Surrogate-model predictions (not first-principles results):

[ML-r²SCAN] Ba2Rh10H [Cmm2]: modulus of elasticity in shear = 61 GPa
[ML-r2SCAN+U] monoclinic Ge₂MnO₁₀V₂ [P2₁/c, monoclinic]: modulus of elasticity in shear = 55 GPa
[ML-PBEsol] cubic AlCa₃O [Pm3̄m, cubic]: modulus of elasticity in shear = 33.1 GPa
[ML-r²SCAN] tetragonal AgTiZr₄ [P4/mmm, tetragonal]: modulus of elasticity in shear = 34.0 GPa